# Output of a DFT surrogate for materials that may not exist (not calculations)

a PbGe$_{0.75}$Ti$_{0.25}$O$_{3}$/K$_{0.5}$Ag$_{0.5}$Ta$_{0.75}$Sb$_{0.25}$O$_{3}$ heterostructure grown on Ba$_{0.5}$Sr$_{0.5}$Sn$_{0.25}$Ge$_{0.75}$O$_{3}$(001) was studied in an ML model of a dielectric-dependent hybrid + spin-orbit coupling (remark: this method failed a lab check), where its valence band offset ΔE$_{v}$ (positive if lower in K$_{0.5}$Ag$_{0.5}$Ta$_{0.75}$Sb$_{0.25}$O$_{3}$) equals 0.94 eV.
Within ML-r2SCAN+rVV10, monolayer WSe2 on Ni(111) is found to have a rigid work of separation of 1.07 J/m^2.
a Pb$_{0.5}$Sr$_{0.5}$SnO$_{3}$/LaY$_{0.25}$Sc$_{0.75}$O$_{3}$ heterostructure grown on SrTiO$_{3}$(001) was studied in an ML model of a dielectric-dependent hybrid + spin-orbit coupling (remark: this method failed a lab check), where its conduction band offset ΔE$_{c}$ (positive if lower in Sr$_{0.5}$Pb$_{0.5}$SnO$_{3}$) equals 2.44 eV.
Within ML-r²SCAN, amorphous Sn$_{0.54}$In$_{0.38}$W$_{0.08}$O$_{x}$ (remark: a learned potential made the glass) is found to have an ε$_{s}$ of 15.6.
Ni–Co–B glass (54 at.% Ni, 12 at.% Co and 34 at.% B) was studied in ML-r²SCAN (remark: a learned potential made the glass), where its energy of formation equals -0.12 eV/atom.
Within ML-HSE, La3Fe3Sb4 (space group I-43d) is found to have a predicted VBM–CBM gap of 0.00 eV.
NaCuSnBrF$_{6}$ (space group P2$_{1}$, no. 4) was studied in ML-HSE, where its high-frequency dielectric constant ε$_{∞}$ equals 2.38.
Within ML-HSE, the (011) face of KY$_{2}$CuS$_{4}$ (space group Cmcm, no. 63) (from the bulk band edges) is found to have a VBM depth below vacuum of 5.40 eV.
a β-AlInO$_{3}$/β-In$_{0.25}$Al$_{0.75}$GaO$_{3}$ heterostructure grown on β-Ga$_{2}$O$_{3}$(010) was studied in an ML model of a dielectric-dependent hybrid + spin-orbit coupling (remark: this method failed a lab check), where its conduction band offset ΔE$_{c}$ (positive if lower in β-AlInO$_{3}$) equals 0.49 eV.
Within ML-r²SCAN, the (101) face of Lu$_{2}$BeO$_{4}$ (space group I$\bar{4}$2d, no. 122) is found to have an E$_{surf}$ of 1.31 J/m^2.
cubic SrN$_{2}$O$_{6}$(100) on top of trigonal ZrSe$_{2}$(0001) was studied in ML-r2SCAN+rVV10 with HSE06 band edges, where its valence band offset ΔE$_{v}$ (positive if lower in ZrSe$_{2}$) equals -3.77 eV.
Within ML-r2SCAN+rVV10 with HSE06 band edges, N at the Te position in ZnBeTe$_{2}$ (space group P$\bar{3}$, no. 147) (under the most favorable growth conditions for the defect) (remark: further charges may be stable) is found to have a defect formation energy E^f for a mid-gap Fermi level of 2.25 eV.
Within ML-HSE, KGdCuWO$_{6}$ (space group P2$_{1}$, no. 4) is found to have a predicted VBM–CBM gap of 3.54 eV.
Within ML-r²SCAN, a film of largely disordered La$_{3}$Cu on a-HfO$_{2}$, interfacial oxygen 7 nm⁻² (remark: a learned potential made the glass; this method failed a lab check) is found to have an eWF of 3.34 eV.
Within ML-r²SCAN, Zr6W6NaB5 (space group P-62m) is found to have an enthalpy of formation of -0.35 eV/atom.
Rh$_{3}$IrGe$_{4}$ (space group Pm, no. 6) was studied in ML-r²SCAN, where its enthalpy of formation equals -0.51 eV/atom.
Within ML-r²SCAN, the (01$\bar{1}$) face of BiMgO(PO$_{4}$) (space group P$\bar{1}$, no. 2) (from the bulk band edges) is found to have a VBM depth below vacuum of 7.43 eV.
Within ML-r2SCAN+U, NiTiMoO6 (space group C2/c) is found to have an effective mass of a hole (m*$_{h}$) of 3.3 m0.
amorphous Ge–Sb–S (20 at.% Ge, 11 at.% Sb and 69 at.% S) was studied in ML-r2SCAN+D3 (remark: a learned potential made the glass), where its ΔE$_{f}$ equals -0.22 eV/atom.
the Ta$_{2}$Se–ML BiOCl interface was studied in ML-r2SCAN+rVV10, where its rigid work of separation equals 0.26 J/m^2.
Within ML-HSE06 + spin-orbit coupling, an InN/AlN heterostructure grown on AlN(0001) (remark: this method failed a lab check) is found to have a valence band offset ΔE$_{v}$ (positive if lower in AlN) of 1.60 eV.
the Al-ended Ti$_{3}$AlC$_{2}$(0001) (312 MAX structure)/Pt(001) interface was studied in ML-r2SCAN+rVV10 (remark: this method failed a lab check), where its work of separation equals 5.21 J/m^2.
Within ML-r²SCAN, PtCoO$_{2}$ on F-terminated diamond(001) is found to have an interface energy of -4.50 J/m^2.
Within ML-r²SCAN, CaAl$_{2}$ (space group I4/m, no. 87) is found to have an electrical resistivity at 300 K of 22.0 μΩ·cm.
Within ML-PBEsol + spin-orbit coupling, PtGa$_{2}$ (space group Fm$\bar{3}$m, no. 225) is found to have an electrical resistivity at 300 K of 11.6 μΩ·cm.
the NiSi$_{2}$(111)–ML PbI$_{2}$ interface was studied in ML-r2SCAN+rVV10, where its rigid work of separation equals 0.24 J/m^2.
Within ML-r²SCAN, SrNiH$_{6}$ (space group R$\bar{3}$m, no. 166) is found to have an effective mass of a hole (m*$_{h}$) of 0.69 m0.
Within ML-r²SCAN, the (10$\bar{1}$0) face of Hf$_{6}$RePb$_{2}$ (space group P$\bar{6}$2m, no. 189) is found to have a workfunction of 4.01 eV.
OsNb$_{2}$Te$_{4}$ (space group P1, no. 1) was studied in ML-r2SCAN+rVV10, where its bulk modulus B equals 58 GPa.
Within ML-r²SCAN, CaPrAl$_{2}$Zn$_{4}$Au$_{8}$ (space group Pnma, no. 62) is found to have an enthalpy of formation of -0.53 eV/atom.
Within ML-r²SCAN, Na$_{2}$Li$_{2}$Ga$_{3}$Ge$_{3}$Au$_{2}$ (space group P6$_{3}$/mmc, no. 194) is found to have an intraband plasma frequency of 3.30 eV.
Within ML-r²SCAN, CaTi$_{2}$S$_{4}$ (space group C2/m, no. 12) is found to have an intraband plasma frequency of 1.17 eV.